orthorhombic disodium metasilicate (Na2SiO3) [P212121], (010) face, from the bulk band edges / ML-HSE06 hybrid DFT / E_vac − E_VBM 6.0 eV
tetragonal Be2GeO4 [I-42d], temperature: 300 / ML-r2SCAN meta-GGA / mean κ_lat at 300 K with no phonon–isotope scattering (r2SCAN phonon BTE) 54 W m-1 K-1
Sr2Mn3VO8 [R32], neutral O vacancy, O-rich / ML-r2SCAN+U / formation energy 3.5 eV
Cr4GaB4 [Pmmn], (001) surface / an ML model of the study of adsorption in HSE06+D4 (starting from r2SCAN's structures) / H* adsorption energy ΔE_ads (hybrid DFT, HSE06+D4) -0.5 eV
rhombohedral AlPdO2 (01-12) surface [R-3m] / ML-r2SCAN meta-GGA / vacuum work function 4.9 eV
F-43m ZnS(110) on F-43m TmNiSb(110), fit 2 / ML-r2SCAN+rVV10 (remark: this method failed a lab check) / ideal work of separation 1.1 J/m²
amorphous Ge0.36Sb0.18Te0.37S0.09 / ML-HSE06 hybrid DFT (remark: a learned potential made the glass) / estimated E_g (without band tails) 1.3 eV
TiNi in contact with Si(111) / ML-r2SCAN with HSE06 band edges (remark: this method failed a lab check) / Schottky barrier to the conduction band 0.3 eV
amorphous In0.68Zn0.24Ge0.08O1.42 / ML-r2SCAN+rVV10 (remark: a learned potential made the glass) / formation energy per atom (E_form) -1.7 eV/atom
Sc5Si3 in contact with InAs(001) / ML-r2SCAN with HSE06 band edges (remark: this method failed a lab check) / Schottky barrier to the conduction band -0.5 eV
Tl2CdSe2 [P21/c] / ML-HSE06 hybrid DFT / estimated band gap 1.5 eV
amorphous Ge13Ga18As8Se61 / ML-r2SCAN+rVV10 (remark: a learned potential made the glass) / formation energy per atom (E_form) -0.3 eV/atom
monolayer phosphorene/VS2 / ML-r2SCAN+rVV10 / unrelaxed separation energy per unit area 0.3 J/m²
Ca3Ti2ZnSi6O4 [C2], (001) surface / ML-r2SCAN+rVV10 / vacuum work function 3.8 eV
hexagonal NaLiGeMo3O8 [P63mc] / ML-r2SCAN+U (remark: without LO-TO splitting) / highest Γ-point phonon frequency 800 cm^-1
Rh3Se8 in contact with Ge(110) / ML-r2SCAN with HSE06 band edges (remark: this method failed a lab check) / Schottky barrier to the conduction band 0.5 eV
amorphous silicon tantalum scandium oxynitride (Ta/(Si+Ta+Sc) = 0.37, Sc/(Si+Ta+Sc) = 0.07, N/(N+O) = 0.12) / an ML model of a learned potential / mass density (ρ) 4.3 g cm⁻³
Ti2Nb3Zn2 [C2/m], (110) surface / ML-r2SCAN meta-GGA / surface energy γ 2.1 J/m²
Ag with Na in solid solution (700 K) / ML-r2SCAN meta-GGA / free energy of solute segregation to grain boundaries -0.2 eV
anti-K2NiF4-type Ca4P2O(001) covered by orthorhombic GeS(100), lattice match 2 / ML-r2SCAN+rVV10 with HSE06 band edges / valence band offset E_v(GeS) − E_v(Ca4P2O) 0.0 eV
trigonal Cr3Ta4As9S32 [P3m1] / ML-r2SCAN meta-GGA (remark: without LO-TO splitting) / highest Γ-point phonon frequency 428 cm^-1
amorphous Ge40Ti31Ir15Zr14 oxide / ML-r2SCAN+rVV10 (remark: a learned potential made the glass) / formation energy per atom (E_form) -2.5 eV/atom
amorphous Fe70P16B14 / ML-r2SCAN meta-GGA (remark: a learned potential made the glass) / mass density (ρ) 7.0 g cm⁻³
amorphous La63Si31Au6 oxide / ML-r2SCAN+rVV10 (remark: a learned potential made the glass) / mass density (ρ) 5.5 g cm⁻³
monoclinic ZnPbOCl2 [P21/c], at a temperature of 300 K / ML-r2SCAN meta-GGA / lattice thermal conductivity without isotope scattering 0.7 W m-1 K-1
In2GeSe2 [R3m] / ML-HSE06 hybrid DFT / estimated band gap 0.9 eV
monoclinic BiAl8MgLa10 [C2/m] / ML-r2SCAN meta-GGA / ΔH_f -0.5 eV/atom
monoclinic CoAlTiO (001) surface [P21/c] / ML-r2SCAN meta-GGA / vacuum work function 4.1 eV
Ni with Hg in solid solution (600 K) / ML-r2SCAN meta-GGA / free energy of solute segregation to grain boundaries -0.8 eV
triclinic InZn2Mg6Se9 [P1] / ML-HSEsol / estimated band gap 1.1 eV
In0.125Ga0.875As/In0.75Al0.25P on In0.375Ga0.625As(001) / ML-HSE06 with spin–orbit coupling (remark: this method failed a lab check) / valence band offset E_v(In0.125Ga0.875As) − E_v(In0.75Al0.25P) 0.6 eV
ZrGa in contact with CdZnTe2(001) / ML-r2SCAN with HSE06 band edges (remark: this method failed a lab check) / Schottky barrier to the conduction band 0.8 eV